A machine-learned model estimated all of the following values to approximate the stated functional; they are not calculations or measurements. Some random noise has been added.

As for a defect pair in C (Fd-3m) with an extra Li atom between lattice sites next to Ca at a site normally held by C, the binding energy (energy released when two neutral defects form a neutral pair) with surrogate HSE06 comes out at 4.65 eV.
Evaluating the relaxed film-substrate work of separation for Ir(001) in contact with antifluorite-type Na2O(111) across an interface containing 1/2 ML of F (remark: not checked against measurements) with surrogate r2SCAN gives 0.7 J/m².
In surrogate r2SCAN, the relaxed interfacial work of separation associated with the interface between Sn(100) and zircon-type ZrSiO4(101) containing an amount of Cl equivalent to 0.60 ML (remark: not checked against measurements) is 1.1 J/m².
If you need the pairwise binding energy for the Zn interstitial paired with Zn at a site normally held by C at nearest-neighbour distance in C (Fd-3m) (remark: all defects neutral), surrogate HSE06 gives 6.3 eV.
Evaluating the interfacial segregation energy (energy at the preferred interface site, taking the semiconductor interior as zero) for Hf at an interstitial site sitting between the amorphous Y0.9Hf0.1O1.55 film and the SiGe3(001) surface (remark: an idealized interface; a learned potential made the glass) with surrogate r2SCAN gives -4.45 eV.
Result for the complex formed when interstitial B joins the vacancy-centred SV cluster in Si, surrogate HSE06 level, interstitial binding energy (relative to the existing neutral cluster and a distant neutral interstitial, positive if bound): about 5.9 eV.
In surrogate r2SCAN+rVV10, the relaxed interfacial work of separation associated with the interface between Ta(110) and HfO2(110) (polar orthorhombic hafnia structure) containing 10.9 atoms of C per square nanometre (remark: this method failed a lab check: a work of adhesion's change between two substrates) is 1.4 J/m².
The defect-defect binding energy obtained with surrogate HSE06 for a defect pair in HfO2 (P21/c) with a single Li atom replacing Hf next to the Ru interstitial (remark: all defects neutral) is 6.2 eV.
For the stepwise interstitial binding energy for an interstitial Pt atom attached to a vacancy decorated with one Be on adjacent substitutional sites in germanium (remark: all defects neutral), the surrogate HSE06 value is about 4.2 eV.
As for the Pt(111)/Ta3N5(110) (pseudobrookite structure) junction incorporating O at a dose of 1.2e15 cm^-2 (remark: not checked against measurements), the relaxed work of separation with surrogate r2SCAN comes out at 0.9 J/m2.
For the Te-on-Si substitution at the interface that SiGe(001) forms with CoSi (remark: an idealized interface), the dopant segregation energy at the surrogate r2SCAN level of theory is about -1.1 eV.
The entry for the Pt3Sn(111)/wolframite-type InTaO4(010) stack with 0.40 ML of Cl between the layers (remark: not checked against measurements) records the surrogate r2SCAN relaxed separation work as 0.2 J/m2.
Surrogate r2SCAN predicts the work of separation for an interface holding a sheet density of 4.5e14 H atoms per cm² between Ce(001) and C40-type TaSi2(10-11) (remark: not checked against measurements) to be 2.5 J/m².
The relaxed separation energy per unit area for Ta(110)/anti-rutile-type Ti2N(111) with 5.5 atoms/nm² of O between film and substrate (remark: this method has passed no lab check, and failed one on pairs that react), according to surrogate r2SCAN+rVV10, is 2.9 J/m2.
The predicted binding energy for wurtzite ZnO with Hf substituting for Zn sitting right next to Ru at an interstitial site (remark: all defects neutral), using surrogate HSE06, is about 0.27 eV.
